Machine-learning estimates, not calculations

Formula & Method & Remark & Ideal work of separation [J m⁻²] \\
\hline
rhombohedral BiAlO3(11-20) covered by cubic PrH2(110) & ML-predicted r2SCAN+rVV10 & this method failed a lab check: work of separation & 2.7 \\